Compound  Space group  Theory  ⟨ω$_{ph}$⟩ [cm⁻¹]
hexagonal ScAl$_{6}$Ge$_{6}$  P6/mmm  ML-r²SCAN  197
rhombohedral Sc$_{6}$NbO$_{12}$  R-3  ML-r²SCAN  344
monoclinic SnVO$_{4}$F  C2/m  ML-r²SCAN  386
triclinic rubidium nickel trichloride  P1  ML-r2SCAN+U+rVV10  148